Values estimated by a neural network for real and hypothetical materials (not calculations).

[ML-r²SCAN+rVV10 with HSE06 band edges] triclinic CaGe2O5 (100) covered by bcc K (100) (remark: this method failed a lab check): electron Schottky barrier = 0.55 eV
[ML-r²SCAN+rVV10] Ba7La6Sn8Ir10 (Pmma), (001) surface: E_surf = 0.43 J m-2
[ML-r²SCAN+U] Co6La4SrO14 (No. 10) (remark: without LO-TO splitting): highest optical phonon frequency at Γ = 660 1/cm
[ML-r²SCAN with HSE06's shift] non-crystalline Hf0.68Si0.2Sr0.12OxNy (N/(N+O) = 0.32) (remark: a learned potential made the glass; this method failed a lab check): estimated Tauc gap energy ET = 3.87 eV